- Mo$_3$S$_4$ on AlN(10$\bar{1}$0): ML-r2SCAN with HSE06 band edges (remark: this method failed a lab check) φ$_{Bn}$ 2.95 eV
- ZrB2 on Si(001), with segregated H: ML-r2SCAN with HSE06 band edges (remark: this method failed a lab check) φ$_{Bn}$ 0.39 eV
- α-FeSi2 on Ge(111): ML-r2SCAN with HSE06 band edges (remark: this method failed a lab check) φ$_{Bn}$ 0.69 eV
- Ni5Ga3 on AlGaAs2(110): ML-r2SCAN with HSE06 band edges (remark: this method failed a lab check) φ$_{Bn}$ 0.83 eV
- Pt2Ga3 on Si(001), with segregated Y: ML-r2SCAN with HSE06 band edges (remark: this method failed a lab check) φ$_{Bn}$ 0.50 eV
- MgY on AlGaSb$_2$(001): ML-r2SCAN with HSE06 band edges (remark: this method failed a lab check) φ$_{Bn}$ 0.18 eV
- PdGa$_5$ on Si(111): ML-r2SCAN with HSE06 band edges (remark: this method failed a lab check) φ$_{Bn}$ 0.72 eV
- RhPb$_2$ on Cd$_2$SeTe(001): ML-r2SCAN with HSE06 band edges (remark: this method failed a lab check) φ$_{Bn}$ 0.05 eV